We used a machine-learned model to estimate what the named method would give for every value below; these are not calculations or measurements. Some random noise has been added.

Density functional theory with estimated HSE06 puts the defect-defect binding energy for the 1NN complex of a single C atom replacing S with C on the W sublattice in bulk 2H-WS2 (remark: all defects neutral) at about 1.76 eV.
In estimated r2SCAN+rVV10, the work of separation (relaxed separated slabs minus the joined interface, per unit area, with the impurity on its preferred side) associated with the Cu(111)/TiO2(110) (rutile structure) interface after the addition of C at a dose of 9.1e14 cm^-2 (remark: this method failed a lab check: a work of adhesion's change between two substrates) is 1.11 J/m2.
For Sr(111) in contact with W-ended tungsten carbide-type WC(0001) across an interface containing Cl impurities at 4.3e14 cm⁻² (remark: this method has passed no lab check, and failed one on pairs that react), estimated r2SCAN+rVV10 gives the relaxed adhesion energy (work per area to split the interface, minimized over which surface keeps the impurity) as 1.85 J/m².
The estimated r2SCAN functional places the relaxed separation work (lower of the values for leaving the impurity on the film or on the substrate) for In(101) on CoSi2(110) (fluorite structure) with S at 0.90 monolayer coverage where the two meet (remark: not checked against measurements) at 0.7 J/m2.
According to estimated HSE06, the pair stabilization energy (energy saved by combining two neutral defects into a neutral complex) for a defect pair in anatase TiO2 with one Al atom in an interstitial position next to one Fe atom in an interstitial position equals -0.3 eV.
For a system consisting of the Zr2Si/Si(111) heterointerface hosting the Ni_i defect (remark: an idealized interface), the estimated r2SCAN segregation energy (minimum dopant energy over interface sites minus its energy within the semiconductor) is -1.2 eV.
Estimated r2SCAN predicts the relaxed film-substrate work of separation for the CoAl(110)-on-ZrO2(-111) (baddeleyite structure) interface carrying 1.1e15 atoms/cm² of O (remark: not checked against measurements) to be 0.9 J/m².
With estimated r2SCAN, the interface segregation energy (lowest-energy interface site minus semiconductor bulk site) for the Co interstitial at the interface between Zr2Ag and Si(001) (remark: an idealized interface) is -2.66 eV.
Question: For a complex of Ta at an interstitial site and substitutional Cd at nearest-neighbour separation in silicon, what is the pair binding energy (neutral charge states, negative if unbound) in estimated HSE06? Answer: about 2.3 eV.
